# Neural-network predictions for known or invented materials (not simulated directly)

C49-TiSi2 on ZnSe(110)
functional: ML-r²SCAN
interfacial energy γ: 0.77 J/m^2

Pd$_2$As/InAlAs$_2$(110)
functional: ML-r²SCAN
interfacial energy γ: 0.46 J/m^2